Machine-learning estimates, not calculations

Compound	Theory	Remark	Result
I4/mcm CsN3(110) on P42/mnm TiO2(100)	ML-predicted r2SCAN+rVV10	-	separation work 0.14 J/m2
Sr(0001) with a NiAs(10-10) overlayer	ML-predicted r2SCAN+rVV10	-	separation work 2.22 J/m2
ZnSe(110) with a NiB(010) overlayer	ML-predicted r2SCAN+rVV10	this method failed a lab check: work of separation	separation work 0.78 J/m2
P4/nmm ZrSiS(001) on Fm-3m Pd(100)	ML-predicted r2SCAN+rVV10	-	separation work 2.11 J/m2
CoSn2(101) with a TiAl3(112) overlayer	ML-predicted r2SCAN+rVV10	-	separation work 2.09 J/m2
Fm-3m Al(110) on P6/mmm LaCu2(10-11)	ML-predicted r2SCAN+rVV10	-	separation work 2.47 J/m2
HfRu(110) with a ZrIr3(110) overlayer	ML-predicted r2SCAN+rVV10	-	separation work 5.16 J/m2
Ni(111) on NbB(111)	ML-predicted r2SCAN+rVV10	this method has passed no lab check, and failed one on pairs that react	ideal work of separation (W_sep) 4.63 J/m2
La(111) on tetragonal zirconia-type ZrO2(101)	ML-predicted r2SCAN+rVV10	this method failed a lab check: a work of adhesion's change between two substrates	ideal work of separation (W_sep) 1.47 J/m2
CoO(100) with a KNbO3(100) overlayer	ML-predicted r2SCAN+rVV10	-	separation work 0.64 J/m2
Pb(111) on Co-ended CoSi(111) (FeSi structure)	ML-predicted r2SCAN+rVV10	this method has passed no lab check, and failed one on pairs that react	ideal work of separation (W_sep) 1.6 J/m2
NiSi(011) with a TiGa3(001) overlayer	ML-predicted r2SCAN+rVV10	-	separation work 3.03 J/m2
AgLaOS(001) with an AlInAs2(001) [zincblende (100)] overlayer	ML-predicted r2SCAN+rVV10	-	separation work 1.73 J/m2
Hf(0001) on YB6(111)	ML-predicted r2SCAN+rVV10	this method has passed no lab check, and failed one on pairs that react	ideal work of separation (W_sep) 3.47 J/m2
ZrPtGe(001) with a ScPd3(100) overlayer	ML-predicted r2SCAN+rVV10	-	separation work 3.37 J/m2
Ti3AlC(100) with a Pd4S(110) overlayer	ML-predicted r2SCAN+rVV10	-	separation work 4.62 J/m2